Estimated by a model fitted to DFT

film of TaGe₂ (101̄0) on CoCr₂O₄ (110) by surrogate r2SCAN+rVV10 (remark: this method failed a lab check: work of separation) → ideal work of separation (W_sep) 2.5 J/m2
film of SrHg (110) on In (101) by surrogate r2SCAN+rVV10 → ideal work of separation (W_sep) 1.3 J/m2
film of CrB₄ (001) on Ni₃N (0001) by surrogate r2SCAN+rVV10 → ideal work of separation (W_sep) 5.2 J/m2
film of Sn₂S₃ (101) on CaF₂ (110) by surrogate r2SCAN+rVV10 → ideal work of separation (W_sep) 0.2 J/m2
P6422 TaSi2(0001) on P63/mmc MoSe2(0001) by surrogate r2SCAN+rVV10 (remark: this method failed a lab check: work of separation) → ideal work of separation (W_sep) 0.7 J/m2
Fd-3m Bi2Ir2O7(100) on P42/nmc HfO2(001) by surrogate r2SCAN+rVV10 (remark: this method failed a lab check: work of separation) → ideal work of separation (W_sep) 1.2 J/m2
P63/mmc TiSe(10-10) on Fdd2 Y3Ge5(010) by surrogate r2SCAN+rVV10 → ideal work of separation (W_sep) 1.2 J/m2
film of Bi₄Se₃ (0001) on Ta₄AlC₃ (0001) by surrogate r2SCAN+rVV10 → ideal work of separation (W_sep) 2.6 J/m2